P4/mmm MnGa(001) on P42/mnm Bi2MgO6(100) by ML-r2SCAN+rVV10 with HSE06 band edges (remark: this method failed a lab check) -> electron injection barrier -1.04 eV
P63/mmc Ta2AlC(0001) on Pa-3 MgTe2(110) by ML-r2SCAN+rVV10 with HSE06 band edges (remark: this method failed a lab check) -> electron injection barrier 0.70 eV
TmTl (110) (Pm-3m)/ZnAl2Se4 (100) (I-4) stack by ML-r2SCAN+rVV10 with HSE06 band edges (remark: this method failed a lab check; 4f levels left out) -> electron injection barrier 1.19 eV
Fe3Si (110) (Fm-3m)/Pr2O2Se (0001) (P-3m1) stack by ML-r2SCAN+rVV10 with HSE06 band edges (remark: this method failed a lab check; 4f levels left out) -> electron injection barrier 1.13 eV
Fddd TiSi2(111) on Fm-3m MnS(100) by ML-r2SCAN+rVV10 with HSE06 band edges (remark: this method failed a lab check) -> electron injection barrier 1.79 eV
Au (110) (Fm-3m)/MgF2 (100) (P42/mnm) stack, fit 2 by ML-r2SCAN+rVV10 with HSE06 band edges (remark: this method failed a lab check) -> electron injection barrier 3.01 eV
Pd (100) (Fm-3m)/Sr3BiN (110) (Pm-3m) stack, fit 2 by ML-r2SCAN+rVV10 with HSE06 band edges (remark: this method failed a lab check) -> electron injection barrier 0.71 eV
P63/mmc Tc(0001) on P-3m1 Mg3Nb6O11(11-20) by ML-r2SCAN+rVV10 with HSE06 band edges (remark: this method failed a lab check) -> electron injection barrier 0.58 eV
MgPd (110) (Pm-3m)/FeSe2 (010) (Pnnm) stack by ML-r2SCAN+rVV10 with HSE06 band edges (remark: this method failed a lab check) -> electron injection barrier 1.33 eV
Fm-3m Ni(111) on Pmn21 Cu2MgSiSe4(110) by ML-r2SCAN+rVV10 with HSE06 band edges (remark: this method failed a lab check) -> electron injection barrier 1.03 eV
Pm-3m HfIr3(111) on Pm-3m SrTiO3(100) by ML-r2SCAN+rVV10 with HSE06 band edges (remark: this method failed a lab check) -> electron injection barrier 0.37 eV
P-3m1 PdTe2(0001) on P21/m TiS3(001) by ML-r2SCAN+rVV10 with HSE06 band edges (remark: this method failed a lab check) -> electron injection barrier 0.29 eV
I4/mcm CoSn2(101) on Fm-3m Li3Sb(111) by ML-r2SCAN+rVV10 with HSE06 band edges (remark: this method failed a lab check) -> electron injection barrier 0.92 eV
MnSb (10-10) (P63/mmc)/Mg3P2 (100) (Ia-3) stack by ML-r2SCAN+rVV10 with HSE06 band edges (remark: this method failed a lab check) -> electron injection barrier 0.66 eV
NiAl (111) (Pm-3m)/CdTe (110) (F-43m) stack by ML-r2SCAN+rVV10 with HSE06 band edges (remark: this method failed a lab check) -> electron injection barrier 0.17 eV
Im-3m Fe(110) on I-42d MgSiAs2(101) by ML-r2SCAN+rVV10 with HSE06 band edges (remark: this method failed a lab check) -> electron injection barrier 0.88 eV
Ti2AlC (0001) (P63/mmc)/BeS (111)A (F-43m) stack by ML-r2SCAN+rVV10 with HSE06 band edges (remark: this method failed a lab check) -> electron injection barrier 0.90 eV
Pm-3m CoAl(100) on Fm-3m Mg2Sn(110) by ML-r2SCAN+rVV10 with HSE06 band edges (remark: this method failed a lab check) -> electron injection barrier 0.15 eV
Mg (0001) (P63/mmc)/SrTiO3 (100) (Pm-3m) stack by ML-r2SCAN+rVV10 with HSE06 band edges (remark: this method failed a lab check) -> electron injection barrier 0.13 eV
P-3m1 PtSe2(0001) on Ia-3 Mg3P2(100) by ML-r2SCAN+rVV10 with HSE06 band edges (remark: this method failed a lab check) -> electron injection barrier 1.08 eV
LuPd (110) (Pm-3m)/PbCl2 (001) (Pnma) stack, fit 2 by ML-r2SCAN+rVV10 with HSE06 band edges (remark: this method failed a lab check) -> electron injection barrier 0.59 eV
Ta3B2 (110) (P4/mbm)/YScO3 (100) (Pnma) stack by ML-r2SCAN+rVV10 with HSE06 band edges (remark: this method failed a lab check) -> electron injection barrier 2.03 eV
TiSi2 (021) (Cmcm)/LaAsTe (001) (Pnma) stack by ML-r2SCAN+rVV10 with HSE06 band edges (remark: this method failed a lab check) -> electron injection barrier 0.04 eV
CoPt (001) (P4/mmm)/MoS2 (0001) (P63/mmc) stack by ML-r2SCAN+rVV10 with HSE06 band edges (remark: this method failed a lab check) -> electron injection barrier 0.63 eV
NiSi (111) (Pnma)/YScO3 (100) (Pnma) stack by ML-r2SCAN+rVV10 with HSE06 band edges (remark: this method failed a lab check) -> electron injection barrier 2.50 eV
BaPd (010) (Cmcm)/AlN (10-10) (P63mc) stack, fit 2 by ML-r2SCAN+rVV10 with HSE06 band edges (remark: this method failed a lab check) -> electron injection barrier 2.71 eV
Ga (001) (Cmce)/ZrMo2O8 (20-1) (C2/c) stack by ML-r2SCAN+rVV10 with HSE06 band edges (remark: this method failed a lab check) -> electron injection barrier 0.37 eV
ScGe2 (021) (Cmcm)/Sr2GeSe4 (100) (Ama2) stack by ML-r2SCAN+rVV10 with HSE06 band edges (remark: this method failed a lab check) -> electron injection barrier 0.81 eV
Co2AlSi2 (01-11) (P-3m1)/BeSiN2 (120) (Pna21) stack by ML-r2SCAN+rVV10 with HSE06 band edges (remark: this method failed a lab check) -> electron injection barrier 3.27 eV
MgAg (110) (Pm-3m)/PbF4 (001) (I4/mmm) stack by ML-r2SCAN+rVV10 with HSE06 band edges (remark: this method failed a lab check) -> electron injection barrier -0.13 eV
Pm-3m SrMg(110) on P42/mnm SnO2(101), fit 3 by ML-r2SCAN+rVV10 with HSE06 band edges (remark: this method failed a lab check) -> electron injection barrier -0.52 eV
Co2Si (100) (Pnma)/ZrOS (110) (P213) stack by ML-r2SCAN+rVV10 with HSE06 band edges (remark: this method failed a lab check) -> electron injection barrier 1.17 eV